Machine-learning estimates, not calculations

Task: estimate the ML-estimated r2SCAN+rVV10 result for a Hf (0001)/In (110) junction.
Answer: ideal work of separation 2.63 J m⁻²

Task: estimate the ML-estimated r2SCAN+rVV10 result for a HfRu (100)/RbSmO2 (10-14) junction (remark: this method failed a lab check: work of separation).
Answer: ideal work of separation 1.45 J m⁻²

Task: estimate the ML-estimated r2SCAN+rVV10 result for P-421m BaSe3(100) on R-3m SnSb2Te4(0001).
Answer: ideal work of separation 0.33 J m⁻²

Q: What does ML-estimated r2SCAN+rVV10 give for a ScPt (111)/MnAl (001) junction?
A: The ideal work of separation is 3.22 J m⁻².

Task: estimate the ML-estimated r2SCAN+rVV10 result for a WC (10-10)/Ba2BiSbO6 (10-14) junction (remark: this method failed a lab check: work of separation).
Answer: ideal work of separation 1.57 J m⁻²

Q: What does ML-estimated r2SCAN+rVV10 give for a V5Si3 (100)/Li2CN2 (101) junction (remark: this method failed a lab check: work of separation)?
A: The ideal work of separation is 1.17 J m⁻².

Q: What does ML-estimated r2SCAN+rVV10 give for a Na (110)/Ir3Ge7 (110) junction?
A: The ideal work of separation is 1.54 J m⁻².

Q: What does ML-estimated r2SCAN+rVV10 give for P63/mmc Ti(0001) on P-4m2 InGaSb2(100) [zincblende (110)] (remark: this method failed a lab check: work of separation)?
A: The ideal work of separation is 2.41 J m⁻².

Task: estimate the ML-estimated r2SCAN+rVV10 result for Ca(001) on YF3(111) (β-YF3 structure) (remark: this method failed a lab check: a work of adhesion's change between two substrates).
Answer: ideal work of separation 1.01 J m⁻²

Task: estimate the ML-estimated r2SCAN+rVV10 result for Sr(001) on B-ended ScB2(0001) (aluminium diboride structure) (remark: this method has passed no lab check, and failed one on pairs that react).
Answer: ideal work of separation 2.91 J m⁻²

Q: What does ML-estimated r2SCAN+rVV10 give for AgMg (110) bonded to MoN (0001) (δ-MoN type) (remark: this method has passed no lab check, and failed one on pairs that react)?
A: The ideal work of separation is 2.61 J m⁻².

Q: What does ML-estimated r2SCAN+rVV10 give for a ZrB2 (0001)/Ta (110) junction?
A: The ideal work of separation is 6.02 J m⁻².

Task: estimate the ML-estimated r2SCAN+rVV10 result for a Pd (110)/Cu15Si4 (110) junction.
Answer: ideal work of separation 4.07 J m⁻²

Q: What does ML-estimated r2SCAN+rVV10 give for a Sn (110)/Pt2Si3 (0001) junction?
A: The ideal work of separation is 1.88 J m⁻².

Q: What does ML-estimated r2SCAN+rVV10 give for Ti (0001) bonded to YVO4 (100) (zircon type) (remark: this method failed a lab check: a work of adhesion's change between two substrates)?
A: The ideal work of separation is 2.9 J m⁻².

Q: What does ML-estimated r2SCAN+rVV10 give for a Ru (10-10)/LiBr (100) junction (remark: this method failed a lab check: work of separation)?
A: The ideal work of separation is 0.77 J m⁻².

Task: estimate the ML-estimated r2SCAN+rVV10 result for Cmcm Fe3Al2Si4(010) on F-43m CdS(110) (remark: this method failed a lab check: work of separation).
Answer: ideal work of separation 1.66 J m⁻²

Q: What does ML-estimated r2SCAN+rVV10 give for a ThTe (110)/Pt3Si (11-1) junction?
A: The ideal work of separation is 2.93 J m⁻².

Task: estimate the ML-estimated r2SCAN+rVV10 result for a CdSnAs2 (110)/cubic GeTe (110) junction.
Answer: ideal work of separation 0.75 J m⁻²

Task: estimate the ML-estimated r2SCAN+rVV10 result for a Ca (110)/Ba2PbO4 (001) junction (remark: this method failed a lab check: work of separation).
Answer: ideal work of separation 1.92 J m⁻²

Task: estimate the ML-estimated r2SCAN+rVV10 result for Bi (0001) bonded to VSi2 (0001) (C40 type) (remark: this method has passed no lab check, and failed one on pairs that react).
Answer: ideal work of separation 0.99 J m⁻²

Q: What does ML-estimated r2SCAN+rVV10 give for an Ir (100)/TaNi2 (001) junction?
A: The ideal work of separation is 5.56 J m⁻².

Q: What does ML-estimated r2SCAN+rVV10 give for a Nb3Te (100)/Ru4Si3 (001) junction?
A: The ideal work of separation is 4.32 J m⁻².

Q: What does ML-estimated r2SCAN+rVV10 give for a ThNi2 (0001)/ScPt3 (111) junction?
A: The ideal work of separation is 3.79 J m⁻².